hexagonal AgLiPb (P63/mmc); ML-r2SCAN meta-GGA; sunlight absorbed by an opaque piece 28.9 %
tetragonal Fe2InSn2 (P4/mbm); ML-r2SCAN meta-GGA; sunlight absorbed by an opaque piece 35.5 %
trigonal Mg6Pd2Y (P-3m1); ML-r2SCAN meta-GGA; sunlight absorbed by an opaque piece 27.0 %
rhombohedral Ag6Cu6Ir2Mg3Rh (R-3m); ML-r2SCAN meta-GGA; sunlight absorbed by an opaque piece 31.9 %
tetragonal Bi3CdLi6Mg2 (I4/mmm); ML-r2SCAN meta-GGA; sunlight absorbed by an opaque piece 49.5 %
Sc4Si8Ir3Pd3Au2 (P-4m2); ML-r2SCAN meta-GGA; sunlight absorbed by an opaque piece 45.7 %
rhombohedral Mn2O2Ti3 (R3); ML-r2SCAN meta-GGA; sunlight absorbed by an opaque piece 46.4 %
cubic Cu3Ge3In4Yb (P-43m); ML-r2SCAN meta-GGA; sunlight absorbed by an opaque piece 33.2 %
CaRhO4 (I41md); ML-r2SCAN+U; sunlight absorbed by an opaque piece 59.6 %
hexagonal Al3GePdZnZr3 (P-6); ML-r2SCAN meta-GGA; sunlight absorbed by an opaque piece 44.9 %
tetragonal Rh3Ti5 (P4/mmm); ML-r2SCAN meta-GGA; sunlight absorbed by an opaque piece 39.8 %
Ca6Zn8In18AgAu3 (C2/m); ML-r2SCAN meta-GGA; sunlight absorbed by an opaque piece 27.7 %
trigonal Al3NbV8 (P3m1); ML-r2SCAN meta-GGA; sunlight absorbed by an opaque piece 38.4 %
Hf5Co6Ga (Immm); ML-r2SCAN meta-GGA; sunlight absorbed by an opaque piece 51.8 %
NbCuSi (Pnma); ML-r2SCAN meta-GGA; sunlight absorbed by an opaque piece 45.6 %
Ca2PtAu3Al4 (P-4m2); ML-r2SCAN meta-GGA; sunlight absorbed by an opaque piece 28.0 %